Estimated by a model fitted to DFT

## baddeleyite (ZrO2), Be_Zr-In_Zr pair
ML-estimated HSE06 results
remark: shallow levels aren't counted
0/-1 level relative to the VBM: 1.05 eV